# Approximate values from a learned model for real and hypothetical materials (not calculations)

| crystal | symmetry | system | theory | remark | result |
|---|---|---|---|---|---|
| Sm3DyHo4 | Pmn21 | - | ML-r2SCAN | - | plasma energy 2.37 eV |
| IrCr2Te4 | Fd-3m | neutral Cr vacancy, Cr-rich | ML-r2SCAN+rVV10 | - | E_f 1.85 eV |
| Ag(100)/Si3Ge(112) [diamond structure (110)] interface | - | - | ML-r2SCAN+rVV10 with HSE06 band edges | this method failed a lab check | electron injection barrier 0.58 eV |
| N2Te2S | R-3m | - | ML-optB86b-vdW | - | formation energy per atom 0.22 eV per atom |
| NaMgAl3SnSi2O12 | C2 | - | ML-r2SCAN | - | B0 91 GPa |
| NiPd5As4 | P4/m | - | ML-r2SCAN | - | room-temperature resistivity 40.9 μΩ cm |
| C20H32CdSn4O6Se2 | P-1 | - | ML-r2SCAN+rVV10 | - | effective mass of electrons 3.7 mₑ |
| ZnH28C14N2O12 | P-1 | - | ML-r2SCAN+rVV10 | - | elastic shear modulus 9.4 GPa |
| MgZn2Se3 | Cc | - | ML-r2SCAN+rVV10, quasi-harmonic to first order | - | mean linear thermal expansion coefficient at 300 K from r2SCAN 6.5 ppm/°C |
| PdTe(10-10)/Gd2Ti2O7(110) interface | - | - | ML-r2SCAN+rVV10 with HSE06 band edges | this method failed a lab check; 4f levels left out | electron injection barrier 1.71 eV |
| Li6Cd13O16 | P-43n | - | ML-r2SCAN | - | r2SCAN electronic dielectric constant 5.06 |
| LiHgAsS4 | I-4 | - | ML-r2SCAN+rVV10 | - | hole effective mass mh* 1.30 mₑ |